Formula  Method  Interface dipole potential step ΔV [eV]
hexagonal hafnium(10-11) on orthorhombic palladium diselenide (001)  ML-r²SCAN+rVV10  -0.68
A15 tungsten(100) on tetragonal HgCdTe2(112) [zincblende (110)]  ML-r²SCAN+rVV10  0.74
hexagonal LaGa2(10-11) on trigonal CaMg2As2(0001)  ML-r²SCAN+rVV10  0.67
B1 potassium fluoride (100) on orthorhombic beryllium silicon nitride (010)  ML-r²SCAN+rVV10  -3.62
P21/c La2Si2O7(011) on I-4 BAsO4(100)  ML-r²SCAN+rVV10  -1.07
P42/nmc ZrO2(001) on P4/nmm SnO(001)  ML-r²SCAN+rVV10  0.49
orthorhombic calcium titanate (100) on anosovite-type tantalum(V) nitride (001)  ML-r²SCAN+rVV10  0.06
P6/mmm AlB2(0001) on Fm-3m NaF(100), fit 2  ML-r²SCAN+rVV10  0.96